Machine-learning estimates, not calculations

monoclinic HfO2 (P21/c), Br on O's site next to Zr on Hf's site by ML-predicted HSE06 hybrid DFT -> pair binding energy ((Br(O)-Zr(Hf))′′ from Br(O)′ + Zr(Hf)′, positive if bound) 0.35 eV
4H-SiC (P6_3mc), (F(C)–F(C)) defect complex by ML-HSE06 hybrid DFT -> pair binding energy ((F(C)-F(C))•••• from F(C)• + F(C)•••, positive if bound) 0.11 eV